Crystal, Symmetry, Case, Theory, Result
CsScGaP5O16, "P2_1/c, no. 14", -, ML-DFT-r2SCAN, effective hole mass 13.8 m₀
BeAs2, "C2/c, no. 15", "Be vacancy hopping, ion charge: 2, path: the easiest", ML-r²SCAN on a learned potential's paths, diffusion barrier 2.00 eV